Learned estimates of DFT results for known or invented materials (not simulated directly).

Formula; Space group; Theory; Result
Mg2Rh3RuGe4; Cm; ML-r2SCAN meta-GGA; abs. cross section per particle volume (small sphere in water, 400–700 nm) 15.5 μm²/μm³
cubic Ga8Co9Sn4Pd3; I2_13, #199; ML-r2SCAN meta-GGA; transport spin polarisation 48 %
InAs/InP0.5625As0.4375 interface (substrate: InAs(001)); -; ML-HSE06+SOC; predicted band gap of InAs 0.291 eV
tetragonal FeVO4; I4_1/amd, #141; ML-HSE06, of the electrons alone, at long wavelengths; n 2.32